Y4Ga2O9 (P21/c), neutral Y vacancy, Y-rich by ML-DFT-r2SCAN => defect formation energy 13.52 eV
Ag2InMg6 (#71), neutral V(Mg) center, in the magnesium-rich limit by ML-DFT-r2SCAN => defect formation energy 0.66 eV
C8H10Br3NO8Pb (#2), neutral V(Br) center, in the bromine-rich limit by ML-DFT-r2SCAN => defect formation energy 1.94 eV
Al2Ca3N4 (#166), neutral V(N) center, in the nitrogen-rich limit by ML-DFT-r2SCAN => defect formation energy 4.40 eV
LaFeO3 (R3c), neutral O vacancy, O-rich by ML-DFT-r2SCAN => defect formation energy 4.66 eV
CoNiSi4 (P4/mmm), neutral Ni vacancy, Ni-rich by ML-DFT-r2SCAN => defect formation energy 2.73 eV
Rb3Se4Te2Tm3 (#2), neutral V(Se) center, in the selenium-rich limit by ML-DFT-r2SCAN => defect formation energy 4.91 eV
YFe3Ir2 (P6/mmm), neutral Fe vacancy, Fe-rich by ML-DFT-r2SCAN => defect formation energy 1.54 eV
Co8Ni6Pd3Cu11 (P4/mmm), neutral Cu vacancy, Cu-rich by ML-DFT-r2SCAN => defect formation energy 1.11 eV
YNi2Ge (Pnma), neutral Ni vacancy, Ni-rich by ML-DFT-r2SCAN => defect formation energy 0.89 eV
Ba2NiO3PSc (#129), neutral V(O) center, in the oxygen-rich limit by ML-DFT-PBEsol => defect formation energy 5.85 eV
AsCdSeY (#156), neutral V(Cd) center, in the cadmium-rich limit by ML-r²SCAN+rVV10 => defect formation energy 2.00 eV
O3Sn2Sr (#54), neutral V(Sn) center, in the tin-rich limit by ML-r²SCAN+rVV10 => defect formation energy 3.69 eV
CuLaPtSn2 (#11), neutral V(Cu) center, in the copper-rich limit by ML-DFT-r2SCAN => defect formation energy 0.54 eV
ordered ZnSe0.2S0.8 (#82), neutral V(Zn) center, in the zinc-rich limit by ML-r²SCAN+rVV10 => defect formation energy 4.31 eV
ClNaO2Te (#11), neutral V(Te) center, in the tellurium-rich limit by ML-DFT-r2SCAN => defect formation energy 5.16 eV